# Properties predicted by machine learning for known or invented materials

Calculations on AlTe₅ in Cm, monoclinic with ML-r2SCAN+rVV10 yield a ħω_p of 3.8 eV.

With ML-r²SCAN, we obtain for Sc₃IrCu in P6̄2m, hexagonal a ħω_p of 2.7 eV.

With ML-r²SCAN, we obtain for Hf4MnNb3As3C5 in C2/c a ħω_p of 2.4 eV.

Calculations on Ba₂NiRu₆ in P3̄m1, trigonal with ML-r²SCAN yield a ħω_p of 3.5 eV.

Calculations on Mg8Rh2Cu in C2/m with ML-r²SCAN yield a ħω_p of 5.0 eV.

With ML-r²SCAN, we obtain for In₆RhSeS₃ in Imm2, orthorhombic a ħω_p of 2.1 eV.

Calculations on Rb4IrTa6 in R-3c with ML-r²SCAN yield a ħω_p of 2.1 eV.

With ML-r2SCAN+rVV10, we obtain for Tl₂Sb₃Te₆ in R3̄m, rhombohedral a ħω_p of 2.4 eV.

With ML-r²SCAN, we obtain for Ca₅Y₁₉As₁₂ in P6̄2m, hexagonal a ħω_p of 1.4 eV.

Calculations on BaHg₃ in P6₃/mmc, hexagonal with ML-r²SCAN yield a ħω_p of 4.3 eV.

With ML-r²SCAN, we obtain for Ca₂PdPt₃Sb₄ in P4̄m2, tetragonal a ħω_p of 4.2 eV.

With ML-r²SCAN, we obtain for Ba₅SrAu₅ in C2/m, monoclinic a ħω_p of 2.5 eV.

With ML-r²SCAN, we obtain for BaRu₂Ga₃ in Cmcm, orthorhombic a ħω_p of 2.9 eV.

Calculations on Pd2Te in P-62c with ML-r²SCAN yield a ħω_p of 3.9 eV.

Calculations on IrAuZn in P63/mmc with ML-r²SCAN yield a ħω_p of 5.1 eV.

With ML-r²SCAN, we obtain for TiAl₆ in Cmcm, orthorhombic a ħω_p of 3.9 eV.